Throughout this document, values are a machine-learned model's estimates of what the named functional would produce, not calculations or measurements. Some random noise has been added.

ML-predicted hybrid DFT (HSE06) puts the E_b for neutral defects (positive = bound) for a vacancy–Cl defect pair (V_Al–Cl_O) in alpha-Al2O3 (R-3c) at about 8.43 eV.
ML-predicted hybrid DFT (HSE06) | $\mathrm{Bi_{N}}$-$\mathrm{Mn_{i}}$ in wurtzite aluminum nitride (P6$_{3}$mc) | pair binding energy for neutral defects (energy cost of separating the pair) | about 0.6 eV
Note on vanadium incorporated on the Cd sublattice adjacent to interstitial Mo in CdTe: pair binding energy for neutral pair from neutral constituents (energy released on pairing) with ML-predicted hybrid DFT (HSE06) is 2.92 eV.
Turning to La on Ti's site next to Sc on Ti's site in anatase TiO2 (I41/amd), the ML-predicted hybrid DFT (HSE06) Eb for neutral defects (> 0 is attractive) amounts to -0.5 eV.
Evaluating the binding energy (positive if they attract) (between neutral defects) for the complex formed by a zirconium interstitial defect and hydrogen incorporated on the fluorine sublattice in calcium fluoride (CaF2) (Fm-3m) with ML-predicted hybrid DFT (HSE06) gives 2.78 eV.
Modelling Ga on In's site next to Hf on In's site in bixbyite In2O3 (Ia-3) with ML-predicted hybrid DFT (HSE06), one finds that the E_bind for neutral defects (positive = bound) is about 0.2 eV.
For reference, the ML-predicted hybrid DFT (HSE06) binding energy (positive if they attract) (between neutral defects) for a Bi atom occupying an O lattice site neighboring the Ru interstitial (Bi_O–Ru_i) in rutile tin(IV) oxide is 0.6 eV.
Property: association energy (energy cost of separating the pair) for neutral pair from neutral constituents; system: a vacancy of Si next to P on Si's site in ZrSiO4 (I41/amd); ML-predicted hybrid DFT (HSE06) value: 5.13 eV.
For S on N's site next to interstitial Mn in wurtzite GaN (P63mc), the binding energy Eb (energy released on pairing) for neutral defects at the ML-predicted hybrid DFT (HSE06) level of theory is about 1.0 eV.
